MgGa3AgGeSe4 (space group I-42d, No. 122), Ge(i) center
functional: ML-r²SCAN with HSE06 band edges
remark: further charges may be stable
acceptor ionization energy (0/1-): 1.24 eV

Sc2Ga9AgSnRh6 (space group P-3m1)
functional: ML-DFT-r2SCAN
ρ(300 K): 32.9 μΩ·cm

GdIn3O6 (space group Ia-3, No. 206)
functional: ML-DFT-r2SCAN
static dielectric constant ε0: 12.4

PdAl2P2 (space group P4/nmm, No. 129)
functional: ML-r²SCAN, quasi-harmonic to first order
r2SCAN-calculated average linear thermal expansivity at T = 300 K: 9.6 ppm/K

amorphous (GeO2)0.485(Ga2O3)0.212(SnO2)0.303
functional: ML-r²SCAN+rVV10
remark: a learned potential made the glass
elastic modulus: 94 GPa

ordered Sr0.625Ca0.375S (space group C2/c, No. 15)
functional: ML-r²SCAN+rVV10
remark: without LO-TO splitting
highest phonon wavenumber at q = 0 (without LO–TO splitting): 277 cm^-1

Sc3Ta3Cr2Si9 (space group Pnma, No. 62), (210) surface
functional: ML-DFT-r2SCAN
electron work function: 4.27 eV

CuSc3O6 (space group P-1, No. 2)
functional: ML-DFT-r2SCAN
formation enthalpy: -3.02 eV atom⁻¹

film of Ir (111) on MoB (112)
functional: ML-r²SCAN+rVV10
remark: this method failed a lab check
work of separation W_sep: 4.84 J m-2

amorphous Mo69Al31 (at.%)
functional: ML-DFT-r2SCAN
remark: a learned potential made the glass; the modulus is about 15% above a fully relaxed glass's
elastic modulus: 173 GPa

HgSnCl6 (space group P-1), at 300 K
functional: ML-DFT-r2SCAN
isotopically pure lattice thermal conductivity: 0.77 W/(m K)

Fe2CoSb6Se8S4 (space group P-3m1, No. 164)
functional: ML-DFT-r2SCAN
estimated band gap: 0.05 eV

CePt (space group Pm-3m, No. 221)
functional: ML-DFT-r2SCAN
estimated band gap: 0.00 eV

amorphous Ga6Al6Se88
functional: ML-r²SCAN+D3
remark: a learned potential made the glass
estimated band gap excluding tail states: 1.44 eV

ML GeS/Co (0001)
functional: ML-r²SCAN+rVV10 with HSE06 band edges
remark: this method failed a lab check
electron Schottky barrier: 1.02 eV

KTlCu2Br4 (space group I222, No. 23)
functional: ML-r²SCAN+rVV10
B0: 17.4 GPa

Cs2KCaTaTe5 (space group Pc, No. 7)
functional: ML-r²SCAN+rVV10
modulus of elasticity in shear: 7.7 GPa

amorphous (SiO2)0.773(P2O5)0.105(BaO)0.122
functional: ML-r²SCAN with HSE06's shift
remark: a learned potential made the glass; this method failed a lab check
estimated optical band gap Eg from the Tauc plot: 7.02 eV

amorphous Si52Mg48 oxynitride with 19% N
functional: ML-r²SCAN+rVV10
remark: a learned potential made the glass
density: 2.83 g/cm3

NaN (space group Immm, No. 71)
functional: ML-DFT-r2SCAN
modulus of elasticity in shear: 21.0 GPa

amorphous Co52Si33B15 (at.%)
functional: ML-DFT-r2SCAN
remark: a learned potential made the glass
energy of formation: -0.17 eV atom⁻¹

Sn4GeTe4Se (space group R3m)
functional: ML-r²SCAN+rVV10
hole effective mass: 0.129 mₑ

amorphous Si0.64Y0.36O1.13N0.46
functional: ML-DFT-r2SCAN
remark: a learned potential made the glass
static dielectric constant: 10.7

RbBiS2 (space group R-3m, No. 166)
functional: ML-DFT-r2SCAN
modulus of elasticity in shear: 24.0 GPa

largely disordered Sc3Pt/a-Al2O3, with 4.5 O/nm² at the interface
functional: ML-DFT-r2SCAN
remark: a learned potential made the glass
work of separation W_sep without relaxation: 3.59 J m-2

amorphous Si76Ba19Zr5 oxynitride with 32% N
functional: ML-r²SCAN with HSE06's shift
remark: a learned potential made the glass; this method failed a lab check
estimated optical band gap Eg from the Tauc plot: 4.43 eV

amorphous Sb4Te96 (at.%)
functional: ML-r²SCAN with HSE06's shift
remark: a learned potential made the glass; this method failed a lab check
estimated optical band gap Eg from the Tauc plot: 0.45 eV

BiScTe3 (space group R3m), Zr on Sc's site
functional: ML-DFT-HSE06
remark: further charges may be stable
(1+/0) defect level above the top of the valence band: 0.93 eV

film of Ga (010) on Nb2O5 (111)
functional: ML-r²SCAN+rVV10 with HSE06 band edges
electron Schottky barrier: 0.40 eV

YTa2Co2CuInSn2 (space group Amm2, No. 38), (120) surface
functional: ML-DFT-r2SCAN
E_surf: 1.62 J m-2

CoPd2ZrO6 (space group C2/c, No. 15), (100) surface
functional: ML-r²SCAN+U
ionization potential: 5.65 eV

amorphous (HfO2)0.753(TiO2)0.172(Al2O3)0.075
functional: ML-r²SCAN+rVV10
remark: a learned potential made the glass
density: 8.01 g/cm3